ML-r²SCAN gives tetragonal HgTa4ThHf2 (P4/mbm, No. 127) a CIELAB lightness of 79.4.
ML-r²SCAN gives rhombohedral RhPt4In3Zr5Mg3 (R-3m, No. 166) a DOS at the Fermi level of 0.458 per eV per atom.
ML-r²SCAN gives Sr6Y3Ag9O20 (Pmmm) a DOS at the Fermi level of 0.179 per eV per atom.
ML-r2SCAN+rVV10 gives monoclinic MoB2O6 (C2/c, No. 15) (for T = 300 K) a heat-capacity-weighted phonon–phonon linewidth in per cent of frequency of 2.21.